Formula & Symmetry & Case & Method & Remark & ε(0/−) − E$_{v}$ [eV] \\
\hline
orthorhombic Na$_{2}$AlInSi$_{4}$O$_{12}$ & F222, #22 & point defect Al$_{\mathrm{Si}}$ & ML-HSE06 & further charges may be stable & 1.09 \\
tetragonal Ag$_{2}$BeSnS$_{4}$ & I-42m, #121 & point defect V$_{\mathrm{Ag}}$ & ML-HSE06 & further charges may be stable & 0.12 \\
rhombohedral Ba$_{2}$Zr$_{7}$O$_{16}$ & R-3, #148 & point defect Nb$_{\mathrm{Zr}}$ & ML-r²SCAN with HSE06 band edges & further charges may be stable & 4.66 \\
Hg2GeSiP4 & I-4 & P vacancy & ML-DD-RSH-CAM & further charges may be stable & 0.64 \\
Ag2GaBS4 & I-4 & S on B's site & ML-r²SCAN with HSE06 band edges & further charges may be stable & 0.99 \\
tetragonal NaLiCN$_{2}$ & P4/nmm, #129 & point defect N$_{\mathrm{i}}$ & ML-HSE06 & further charges may be stable & 2.90 \\
monoclinic MgTi$_{2}$O$_{2}$(PO$_{4}$)$_{2}$ & P2$_{1}$/c, #14 & point defect Fe$_{\mathrm{Mg}}$ & ML-HSE06 & further charges may be stable & 4.81 \\
cubic ZnY$_{2}$O$_{4}$ & Fd-3m, #227 & point defect Zn$_{\mathrm{Y}}$ & ML-r²SCAN with HSE06 band edges & further charges may be stable & 1.27 \\